Within ML-r2SCAN+rVV10, Y2AsPO8 [I4cm, no. 108] is found to have an isotopically pure average lattice thermal conductivity at 300 K (r2SCAN, BTE) of 3.9 W m-1 K-1.
Within ML-r2SCAN+rVV10, hexagonal Co(10-11) on top of cubic Nb3Au(100) (remark: this method failed a lab check) is found to have a W_sep of 4.50 J/m2.
Within ML-DFT (r2SCAN), YPd3 on an AlN(10-10) substrate is found to have an interfacial energy σ of 1.67 J/m2.
BaAg2SnTeS3 [I4, no. 79] was studied in ML-r2SCAN+rVV10, where its effective mass (holes) equals 0.48 m₀.
Within ML-DFT (r2SCAN), the (11-3) ScPaC2 surface [P2/m, no. 10] is found to have a γ_surf of 1.23 J/m2.
Sr5VO6 [C2/m, no. 12] was studied in ML-DFT (r2SCAN), where its effective mass (holes) equals 22.9 m₀.
Y6GaTe3S2 [C2/m] was studied in ML-r2SCAN+rVV10, where its formation enthalpy equals -1.73 eV/atom.
the (111) BaGaH surface [Pnma, no. 62] was studied in ML-DFT (r2SCAN), where its work function equals 2.47 eV.
a cubic NaCl(100)/monoclinic TlAsS2(001) heterostructure was studied in ML-r2SCAN+rVV10 with HSE06 band edges, where its valence-band offset (NaCl minus TlAsS2) equals -2.18 eV.
Within ML-DFT (r2SCAN), SrAl2O(BO3)2 [P312] is found to have an electronic part of the relative permittivity (ε_el) of 2.39.
LiTi4W2N9 [I4/mmm] was studied in ML-DFT (r2SCAN), where its G-modulus equals 143 GPa.
Within ML-r2SCAN+rVV10 with HSE06 band edges, a tetragonal ZnF2(110)/orthorhombic Sb2S3(101) heterostructure is found to have a valence-band offset (ZnF2 minus Sb2S3) of -3.52 eV.
Within ML-r2SCAN+rVV10, ordered Cs3.5KRb1.5SbBr3 [R-3m, no. 166] is found to have a formation enthalpy of -1.46 eV/atom.
an In0.4375Al0.5625As/In0.1875Al0.8125As0.75Sb0.25 heterostructure on GaAs(110) was studied in ML-HSE06 + spin-orbit coupling (remark: this method failed a lab check), where its conduction-band offset (In0.1875Al0.8125As0.75Sb0.25 minus In0.4375Al0.5625As) equals -0.09 eV.
amorphous Si60Ge34P6 oxide was studied in ML-DFT (r2SCAN) (remark: a learned potential made the glass), where its static k value equals 4.42.
amorphous Sb34Si18Se48 was studied in ML-DFT (r2SCAN) (remark: a learned potential made the glass), where its static k value equals 15.0.